{"formula": "Pb2BiAuS4", "sg": "Cm, no. 8", "xc": "ML-DFT-HSE06", "electronic permittivity": 11}